Approximate values: calculated results with some random noise added.

Note on a defect pair of interstitial hydrogen and a tantalum dopant on a hafnium site in polar orthorhombic HfO2 (Pca2_1, #29): binding energy (positive if they attract) (Fermi level at mid-gap) with approximate HSE is 0.1 eV.
Applied to a defect pair of a niobium dopant on a hafnium site and a lanthanum dopant on a hafnium site in monoclinic HfO2 (P2_1/c, #14), approximate r²SCAN gives the transition level above valence band (-1/-2) as 3.71 eV.
The approximate r²SCAN value of the migration barrier (in all three dimensions) for Ru_i migration in zinc-blende BAs (F-43m, #216, charge state 0, unpaired electrons: 2) is about 2.61 eV.
Q: What is the approximate r²SCAN segregation energy at the deepest site for Te in Cu at 800 K? A: about -1.3 eV.
Note on oxygen-vacancy-assisted migration of oxygen-site fluorine in tetragonal ZrO2 (P4_2/nmc, #137, charge state +3) (remark: The guest and the vacancy have formal charges of one sign, so they may repel, and be kept together only by the definition): migration barrier (within the (0 0 1) plane) with approximate HSE is 0.6 eV.
For I4/mcm BaTe2(112) on Fm-3m RbCl(100), the approximate r2SCAN+rVV10 with HSE06 band edges valence offset (film less substrate) is 4.00 eV.
